Estimates for ideal, clean interfaces

TiAl-terminated Ti$_{3}$AlN(001) (antiperovskite structure) with a CuAu(101) overlayer by ML-estimated r2SCAN+rVV10 (remark: this method has passed no lab check, and failed one on pairs that react) => ideal work of separation 3 J/m²
P4/mmm CoPt(100) grown on Fm-3m Rb$_{2}$Se(110) by ML-estimated r2SCAN+rVV10 (remark: this method failed a lab check: work of separation) => ideal work of separation 1.1 J/m²
Cmcm TiSi$_{2}$(001) grown on P4$_{2}$/mnm GeO$_{2}$(110) by ML-estimated r2SCAN+rVV10 (remark: this method failed a lab check: work of separation) => ideal work of separation 1.4 J/m²
R-3c LaCuO$_{3}$(01-12) grown on P6$_{3}$/mmc Os(10-11) by ML-estimated r2SCAN+rVV10 => ideal work of separation 4.5 J/m²
Fm-3m NbC(100) on Pnnm Pd2B(010) by ML-estimated r2SCAN+rVV10 => ideal work of separation 2.2 J/m²
Pm-3m HoTl(110) grown on P6$_{3}$/mmc Ta$_{4}$AlC$_{3}$(0001) by ML-estimated r2SCAN+rVV10 => ideal work of separation 3.1 J/m²
P-6m2 TaN(11-20) grown on Pm-3m TaIr$_{3}$(110) by ML-estimated r2SCAN+rVV10 => ideal work of separation 4.8 J/m²
Fm-3m Ir(110) on P4/mbm Hf3Si2(100) by ML-estimated r2SCAN+rVV10 => ideal work of separation 6 J/m²
Pm-3m Sc3InN(100) on Pbcn Rh2S3(100) by ML-estimated r2SCAN+rVV10 (remark: this method failed a lab check: work of separation) => ideal work of separation 3.2 J/m²
C2/m SrBi$_{2}$O$_{4}$(100) grown on Fm-3m ZrO$_{2}$(110) by ML-estimated r2SCAN+rVV10 => ideal work of separation 0.9 J/m²
Ta$_{2}$O$_{5}$(110) (B-type pentoxide structure) with a Mo(110) overlayer by ML-estimated r2SCAN+rVV10 (remark: this method failed a lab check: a work of adhesion's change between two substrates) => ideal work of separation 1.7 J/m²
Pnma Cr$_{3}$C$_{2}$(101) grown on Pnma IrSi(010) by ML-estimated r2SCAN+rVV10 => ideal work of separation 4 J/m²